The (13-1) surface plane of Fe$_3$Pd$_6$Sb$_5$Sn$_8$ (space group No. 5) was studied in ML-r²SCAN, where its surface formation energy equals 0.78 J/m².

Within ML-GGA-PBEsol, the (311) surface plane of SrCuMg$_2$ intermetallic (space group No. 63) is found to have a surface formation energy of 0.73 J/m².

Within ML-r²SCAN, the (10-2) surface plane of Mg$_2$ZnRh intermetallic (space group No. 11) is found to have a surface formation energy of 1.11 J/m².

Within ML-r²SCAN+rVV10, the (01-12) surface plane of Ba$_3$NaO$_6$Sb (space group No. 167) is found to have a surface formation energy of 1.12 J/m².